Na₄LiVFe₂Cl₁₂ (space group P1̄) by ML-HSE06 -> predicted band gap 2.40 eV
RbBaMnSe₃S (space group Pnna) by ML-HSE06 -> predicted band gap 0.41 eV
VAuO₄ (space group P2/c) by ML-HSE06 -> predicted band gap 2.39 eV
LiYbSe2 (space group R-3m) by ML-HSE06 -> predicted band gap 1.52 eV
NaBaNbSe₄ (space group P2₁/m) by ML-G0W0 with spin-orbit coupling -> predicted band gap 2.86 eV
Cr₃SCl₇ (space group P3m1) by ML-HSE06 -> predicted band gap 3.22 eV
CsNa₂H₉RhAu (space group Pnma) by ML-G0W0 with spin-orbit coupling -> predicted band gap 4.56 eV
Ag5GaO4 (space group Pnnm) by ML-HSEsol -> predicted band gap 1.32 eV